Estimates, from a fitted model

# ML-estimated Debye temperature [K]; ML-estimated Young modulus [gigapascals]; ML-estimated thermal conductivity [W/(m K)]
Ga₆SnTe₁₀ = 187 40.1 1.1
NaPd₆As₄ = 226 87 12
Pd3Se = 216 91 4.8
Hf₂Zn₂In = 278 154 20
MgMn₀.₉₇Zn₀.₀₃F₄ = 486 98 3.9
Cr₂CoB₆ = 884 424 22
hexagonal PrSnGa (P6/mmm, hexagonal) = 302 103 2.5
Nb₀.₉₅Hf₀.₀₅P = 549 283 14
CeInNi5 = 321 153 12
MgSb₂Sn = 218 44.9 4.0
Ir₀.₅₈Rh₀.₃₅₆₄Ba₀.₀₀₃₆Se₂ = 238 116 3.5
YGe₂Ru₃ = 384 212 11
Mn3As = 336 125 5.0
Yb₀.₁₃Ca₀.₈₇Pd₂Al₃ = 384 141 30
CaFeAs = 298 93 3.6
HoTaB₄ = 682 468 49
LaSr₀.₈Ba₀.₂NiO₄ = 388 157 2.9
SeS2 = 164 18.9 2.2
Ca₂Co = 215 27.7 15
SrFe₂B₉ = 824 365 15
Pd₀.₄₃Pt₀.₅₇ = 258 167 62
Re3Ge6.61Ga0.39 = 430 262 11
SmAlPd = 234 80 12
YAgS₂ = 244 60 1.2
In3Pt8 = 243 185 24
InTe1.8AgSb0.2 = 158 38.6 0.56
Gd₂Eu₃Cu₉P₇ = 288 122 4.8
ZrCuAs2 (P4/nmm) = 311 128 10
Ba₀.₄₂Ni₄Sb₁₀.₇₉Sn₁.₂₁ = 253 110 13
Sr₂LiBiO₆ = 343 103 1.8
NdPdBi₂ = 174 69 10
Ta2V3.2Si0.8 = 394 264 12